These calculated values have been blurred a little, so none is exact.

The short answer is that the approximate r2SCAN (Ansatz, unrelaxed, k points: 4) segregation energy relative to the bulk for B for Ge in plane 4 (site 3, with 2 Ge and 2 Si as neighbours) at a contact of amorphous Ti0.50(Si,Ge)0.50 on Si0.5Ge0.5, sample 1 is about -0.08 eV.
The approximate DFT-HSE06 value of the E_bind (EF at the CBM, > 0 is attractive) for Mg_In-Cd_In in In1 P1 is about -0.55 eV.
Turning to a bilayer with MoTeSe on top of WSe2 (remark: this method failed a lab check: barrier for holes), the approximate r2SCAN+rVV10 with HSE06 band edges VBO (WSe2 relative to MoTeSe) amounts to 0.46 eV.
Modelling diffusion of interstitial Fe in Ga1 Sb1 (+1 charge state, unpaired electrons: 3) (remark: The search reached its limit of time before it had tried every likely hop, so a lower path is likelier than usual; The lowest form's or the saddle's largest moves, in the smaller cell and then in HSE06, add up to over 0.8 Å, so HSE06's value is less sure) with approximate DFT-r2SCAN, one finds that the migration energy (Em) for three-dimensional transport is about 0.54 eV.
The short answer is that the approximate r2SCAN+rVV10 with HSE06 band edges CBO (BN relative to MgBr2) for a bilayer with BN on top of MgBr2 is about 1.5 eV.
Here the metastable (5+/4+) charge transition level above the VBM for N_O-Hf_Y in C-type Y2O3 (remark: Hf_Y–N_O(+5) may not be converged) is given by approximate DFT-HSE06 as about 1.42 eV.
The approximate DFT-r2SCAN segregation energy normalized by the number of defects for a (10-12) grain boundary in Ru with a vacancy at the expanded site is -0.13 eV.
Approximate DFT-r2SCAN | substitutional B on the Si site at the GaP/Si(001) interface (1.69×10¹⁴ cm⁻²) | energy of segregation from the silicon interior to the interface | about -0.23 eV
Note that the approximate r2SCAN (Ansatz, on a learned potential's structure, mesh ang: 32) segregation energy normalized by the number of defects for a Σ11(332) grain boundary in Rh with C in hole 1 is about -0.50 eV.
For Ta2C(10-10) (P-3m1) on Nb4O5(101) (P42/nmc), the W_sep at the approximate r2SCAN+rVV10 level of theory is about 3.53 J/m².
Modelling Ge on (001) Si with Bi substitution for either Ge or Si at the interface (0.84×10¹⁴ cm⁻²) with approximate DFT-r2SCAN, one finds that the energy of segregation from the silicon interior to the interface is about 0.0 eV.
If you need the CBO (Si0.46875Ge0.53125 relative to Si0.59375Ge0.40625) for SiGe (Ge fraction 0.40625)/SiGe (Ge fraction 0.53125) grown on Si0.4375Ge0.5625(001), approximate HSE06 + spin-orbit coupling gives 0.06 eV.
The migration energy (Em) for three-dimensional transport for diffusion of Si-site Sn via Si vacancies in 3C-SiC (+1 charge state, unpaired electrons: 1), according to approximate DFT-r2SCAN, is about 7.42 eV.
